Machine-learning estimates, not calculations

{"formula": "4H-SiC", "case": "arsenic on the carbon site next to interstitial vanadium", "xc": "estimated HSE", "binding energy (positive if they attract) (As_C(+1) + vanadium_i(-1) → As_C–vanadium_i(0)) [eV]": 0.83}
{"formula": "alpha-quartz SiO₂", "case": "strontium-beryllium pair (Sr_{Si}–Beᵢ)", "xc": "surrogate HSE", "remark": "shallow levels aren't counted", "transition level below conduction band (+1/0) [eV]": 4.8}